{"compound": "Ca3Bi6NO14", "space_group": "#2", "method": "ML-r2SCAN meta-GGA", "clamped-ion permittivity ε∞ computed with the r2SCAN functional": 5.2}